| crystal | space group | case | method | remark | result |
|---|---|---|---|---|---|
| TiMnCr₆GaMo₂ | P-62m | (10-10) slab | ML-BEEF-vdW, on RPBE's structures | - | CO adsorption energy (BEEF-vdW) -2.27 eV |
| Cs₂TlRhF₆ | Fm-3m | (110) slab, from the bulk band edges | ML-hybrid DFT (HSE06) | - | E_vac − E_VBM 6.61 eV |
| K₂MnTl₂Sn₂Se₇ | P-1 | - | ML-hybrid DFT (HSE06) | - | predicted electronic band gap 1.75 eV |
| hexagonal BeO(11-20) on a rhombohedral InSe(0001) substrate | - | - | ML-r²SCAN+rVV10 with HSE06 band edges | - | ΔEv (BeO relative to InSe) -2.83 eV |
| Au(001) on CaF2(111) (fluorite structure) | - | - | ML-r²SCAN+rVV10 with HSE06 band edges | - | Ec − EF at the interface 4.62 eV |
| W₉SO₃₀ | Pmma | - | ML-GW (G0W0 from r²SCAN) | - | predicted electronic band gap 2.19 eV |
| CsLiY₂S₄ | Cmcm | - | ML-r²SCAN+rVV10 | - | predicted electronic band gap 2.27 eV |
| SnSbAsSe | Pm | - | ML-hybrid DFT (HSE06) | - | predicted electronic band gap 0.00 eV |
| Mn₄Al₃V₆Rh₂ | I4/mmm | (110) slab | ML-DFT (LDA) | - | vacuum work function 4.97 eV |
| Ge(100)/ErS interface | - | - | ML-r²SCAN with HSE06 band edges | this method failed a lab check; 4f levels left out | Ec − EF at the interface 0.64 eV |
| Mo₄InBe₄ | Immm | (001) slab | ML-DFT (r2SCAN) | - | vacuum work function 4.50 eV |
| VCr₂H₃O₆ | I4/m | - | ML-r²SCAN+rVV10 | - | predicted electronic band gap 0.84 eV |
| rhombohedral YOF(0001) on a trigonal SrZn₂P₂(0001) substrate | - | - | ML-r²SCAN+rVV10 with HSE06 band edges | - | ΔEv (YOF relative to SrZn₂P₂) -3.58 eV |
| GaW on amorphous Al2O3 with 7 O/nm² between them | - | - | ML-DFT (r2SCAN) | a learned potential made the glass; this method failed a lab check | effective work function 4.82 eV |
| DyAl₆La₆ | Cmcm | (010) slab | ML-RPBE | - | DFT-RPBE adsorption energy E_ads of H -0.51 eV |
| glassy MgO–P₂O₅–TiO₂ (92.1 mol% MgO, 4.7 mol% P₂O₅, 3.1 mol% TiO₂) | - | - | ML-r²SCAN+rVV10 | a learned potential made the glass | formation energy per atom -2.90 eV per atom |
| Cr₂Pd(SeO₃)₂Cl₂ | P2₁/c | - | ML-DFT (r2SCAN) | - | predicted electronic band gap 1.76 eV |
| glassy Al₀.₇₂Si₀.₁₉B₀.₀₉O₀.₉₂N₀.₄₅ | - | - | ML-r²SCAN+rVV10 | a learned potential made the glass | formation energy per atom -2.44 eV per atom |
| tetragonal W₂B(211)/cubic AlSb(110) interface | - | - | ML-r²SCAN+rVV10 | this method failed a lab check | work of interfacial separation 2.28 J m-2 |
| Se2GdIO6 | C2/m | (010) surface | an ML model of the study of adsorption in HSE06+D4 (starting from r²SCAN's structures) | - | ΔE_ads of O (HSE06-D4) 3.02 eV |
| tetragonal Ta₂B(101)/tetragonal Ca₄As₂O(001) interface, fit 2 | - | - | ML-r²SCAN+rVV10 | this method failed a lab check | work of interfacial separation 1.76 J m-2 |
| ZrMoO5 | Pmm2 | - | ML-hybrid DFT (HSE06) | - | predicted electronic band gap 3.48 eV |
| Ti2Sn2N3 | P422 | (110) surface | ML-DFT (r2SCAN) | - | vacuum work function 3.93 eV |
| K3Bi3SbO6 | P1 | - | ML-r²SCAN+rVV10 | - | predicted electronic band gap 0.20 eV |
| Al₃Ag₆Ge₂PS₁₄ | Cc | - | ML-DFT (r2SCAN) | - | E_form -0.55 eV per atom |
| DyY3S6 | P21/m | S vacancy, in the growth that favours it most | ML-r²SCAN+rVV10 with HSE06 band edges | further charges may be stable | E_form (EF at midgap) -0.75 eV |
| monolayer WSi2N4 on 1T-TaS2 | - | - | ML-r²SCAN+rVV10 with HSE06 band edges | this method failed a lab check | Ec − EF at the interface 2.18 eV |
| SnMoO₂ | P2/c | - | ML-r²SCAN+U+rVV10 | - | average linear thermal expansivity at T = 300 K 6.6 ×10⁻⁶ K⁻¹ |
| Zr4Mg2O | C2/m | - | ML-DFT (PBEsol) | - | intrinsic resistivity at 300 K 63 μΩ·cm |
| V9InSi2O23 | P1 | - | ML-r²SCAN+U | without LO-TO splitting | highest Γ-point phonon frequency 986 cm⁻¹ |
| Y₆MgCu₂ | Immm | neutral Y vacancy, Y-rich limit | ML-DFT (r2SCAN) | - | defect formation energy 1.80 eV |
| K2HgSiTe4 | I-42m | - | ML-r²SCAN+rVV10 | - | predicted electronic band gap 0.96 eV |